Surrogate-model predictions

Task: estimate the estimated r2SCAN result for Ni interstitial migration in MgO (magnesium oxide) (+1 charge state).
Answer: migration barrier 0.43 eV

Task: estimate the ML-r2SCAN result for Ba migration by the vacancy mechanism in BAs (space group F-43m) (zinc-blende, on B's site, paired with a vacancy of B, charge -4).
Answer: migration barrier 3.87 eV

Task: estimate the ML-predicted HSE06 result for Na migration by the vacancy mechanism in YOF (space group R-3m) (rhombohedral, on Y's site, paired with a vacancy of Y, charge -5).
Answer: migration barrier 2.64 eV

Task: estimate the ML-predicted r2SCAN result for Ni interstitial migration in β-Ga₂O₃ (+3 charge state).
Answer: migration barrier 0.51 eV

Task: estimate the ML-predicted r2SCAN result for vacancy-mediated Cr diffusion on the Si sublattice in fluorite-type CoSi₂.
Answer: migration barrier 1.8 eV

Q: What does estimated r2SCAN give for Bi interstitial migration in 3C-SiC (+3 charge state)?
A: The migration barrier is 3.83 eV.

Task: estimate the surrogate r2SCAN result for Bi interstitial migration in GaAs (gallium arsenide) (+1 charge state).
Answer: migration barrier 1.14 eV

Q: What does surrogate r2SCAN give for Co interstitial migration in rhombohedral LiTaO₃ (+3 charge state)?
A: The migration barrier is 2.5 eV.

Task: estimate the surrogate r2SCAN result for Sb interstitial migration in bulk 2H-WS₂ (+1 charge state).
Answer: migration barrier 1.12 eV

Task: estimate the ML-predicted HSE06 result for Hf migration by the interstitial mechanism in ZnSe (space group F-43m) (zinc-blende, charge +4).
Answer: migration barrier 1.75 eV

Q: What does ML-estimated r2SCAN give for vacancy-mediated Ga diffusion on the Ir sublattice in Ir?
A: The migration barrier is 2.36 eV.

Task: estimate the ML-predicted HSE06 result for F migration by the vacancy mechanism in CdTe (space group F-43m) (zinc-blende, on Te's site, paired with a vacancy of Te, charge +1).
Answer: migration barrier 1.68 eV

Task: estimate the ML-HSE06 result for B migration by the interstitial mechanism in WSe2 (space group P63/mmc) (bulk 2H, charge -1).
Answer: migration barrier 1.26 eV

Task: estimate the surrogate r2SCAN result for N interstitial migration in fluorite-type CaF₂ (-3 charge state).
Answer: migration barrier 1.42 eV

Task: estimate the ML-estimated r2SCAN result for vacancy-mediated Ba diffusion on the Y sublattice in bixbyite Y₂O₃ (-4 charge state).
Answer: migration barrier 2.7 eV

Task: estimate the ML-estimated HSE06 result for Pd migration by the interstitial mechanism in ZrO2 (space group P21/c) (monoclinic, charge +3).
Answer: migration barrier 3.41 eV

Task: estimate the surrogate r2SCAN result for vacancy-mediated Ag diffusion on the Zr sublattice in rocksalt ZrN.
Answer: migration barrier 3.35 eV

Task: estimate the ML-predicted HSE06 result for Ge interstitial migration in α-quartz SiO₂ (+4 charge state).
Answer: migration barrier 0.67 eV

Q: What does surrogate r2SCAN give for Fe migration by the interstitial mechanism in HfZrO4 (space group Pc) (ordered ferroelectric, charge +1)?
A: The migration barrier is 1.95 eV.

Task: estimate the ML-estimated r2SCAN result for Te interstitial migration in Ge (neutral).
Answer: migration barrier 1.3 eV

Task: estimate the ML-predicted r2SCAN result for vacancy-mediated Zr diffusion on the N sublattice in WC-type TaN.
Answer: migration barrier 4.9 eV

Task: estimate the ML-estimated r2SCAN result for H interstitial migration in InP (indium phosphide) (-1 charge state).
Answer: migration barrier 1.09 eV

Task: estimate the ML-estimated HSE06 result for vacancy-mediated Ni diffusion on the Ga sublattice in GaSb (gallium antimonide) (neutral).
Answer: migration barrier 1.54 eV

Q: What does surrogate r2SCAN give for Br interstitial migration in hexagonal La₂O₃ (+1 charge state)?
A: The migration barrier is 1.05 eV.